Surrogate-model predictions

crystal, theory, remark, separation work [J/m^2]
Bi2S3(100)/ZnIn2Se4(100), ML-r²SCAN+rVV10, -, 0.2
TaSi2(0001)/WN(10-12), ML-r²SCAN+rVV10, -, 4.42
Fm-3m Rh2P(110) on P4/nmm NdOBr(001), ML-r²SCAN+rVV10, this method failed a lab check: work of separation, 0.41
HgCdTe2(001) [zincblende (100)]/SrMg2Bi2(10-11), ML-r²SCAN+rVV10, -, 0.55
Na3OCl(100)/WSe2(0001), ML-r²SCAN+rVV10, -, 0.37
monoclinic MoTe2(001)/TiAl(101), ML-r²SCAN+rVV10, -, 1.13
Pm-3m SrTiO3(110) on Fm-3m NaBr(100), ML-r²SCAN+rVV10, -, 0.41
RbH(110)/CaPtO3(110), ML-r²SCAN+rVV10, -, 1.44
MgF2(100)/GeSe(100), ML-r²SCAN+rVV10, -, 0.23
Nb5Te4(100)/Bi3Se4(0001), ML-r²SCAN+rVV10, -, 0.53
P4/mcc TaTe4(100) on I4/mmm Ca4Bi2O(001), ML-r²SCAN+rVV10, this method failed a lab check: work of separation, 0.54
R-3m Ti8C5(0001) on I41/amd ScVO4(100), ML-r²SCAN+rVV10, this method failed a lab check: work of separation, 3.46